Predictions of a model fitted to DFT (not simulated directly):

We ran ML-r²SCAN on orthorhombic Co<sub>3</sub>Sn<sub>4</sub>Sb<sub>4</sub>Os<sub>3</sub> [Cmmm] and found that its lightness (L*) is 74. We ran ML-r²SCAN on monoclinic K<sub>6</sub>Na<sub>3</sub>Ca<sub>2</sub>Pt<sub>4</sub>Au<sub>6</sub> [Pm] and found that its electronic DOS at the Fermi energy is 0.23 per eV per atom.